Estimated by a model fitted to DFT

According to ML-predicted r2SCAN+rVV10, P4/nmm SnO(001) on P4/nmm Ba2OTe(001) has an interface separation energy of 0.3 J/m2.
According to ML-predicted r2SCAN+rVV10, P63/m Ti3Se4(11-20) on F-43m NiMnSb(111) has an interface separation energy of 1.4 J/m2.
At the ML-predicted r2SCAN+rVV10 level, cubic HfO2(110) on BaCl2(001) shows an interface separation energy of 0.9 J/m2.
According to ML-predicted r2SCAN+rVV10, Pm-3m CuAu3(110) on Cmcm TiSi2(010) has an interface separation energy of 2.9 J/m2.
At the ML-predicted r2SCAN+rVV10 level, tetragonal HfO2(001) on Cu2ZnGeS4(001) shows an interface separation energy of 0.9 J/m2.
According to ML-predicted r2SCAN+rVV10, BaPd(010) on Zr5Al3C(10-10) has an interface separation energy of 1.6 J/m2.
At the ML-predicted r2SCAN+rVV10 level, Hf5Si3(10-10) on Ru2Si(001) shows an interface separation energy of 4.7 J/m2.
At the ML-predicted r2SCAN+rVV10 level, Pd3S(111) on BaNb4O6(001) shows an interface separation energy of 1.5 J/m2.
At the ML-predicted r2SCAN+rVV10 level, LaCuO2(11-20) on MgCl2(0001) shows an interface separation energy of 0.3 J/m2.
At the ML-predicted r2SCAN+rVV10 level, Fm-3m NiSi2(111) on Fm-3m Rh2P(111) shows an interface separation energy of 3.1 J/m2.
According to ML-predicted r2SCAN+rVV10, Hf5Ge3(10-10) on NiSi2(111) has an interface separation energy of 3.5 J/m2.
At the ML-predicted r2SCAN+rVV10 level, YTaO4(010) on BaSi2O5(100) shows an interface separation energy of 0.3 J/m2.
At the ML-predicted r2SCAN+rVV10 level, MgAu(100) on Nb4AlC3(0001) shows an interface separation energy of 3.2 J/m2.
At the ML-predicted r2SCAN+rVV10 level, TiSi-terminated Ti5Si3(10−11) with a Ta(110) overlayer (remark: this method has passed no lab check, and failed one on pairs that react) shows a work of interfacial separation per unit area of 4 J/m2.
At the ML-predicted r2SCAN+rVV10 level, P21/m ZrTe3(10-1) on Pm-3m LaMg(110) shows an interface separation energy of 2.1 J/m2.
At the ML-predicted r2SCAN+rVV10 level, CoSi2(110) with a Sc(0001) overlayer (remark: this method has passed no lab check, and failed one on pairs that react) shows a work of interfacial separation per unit area of 4.3 J/m2.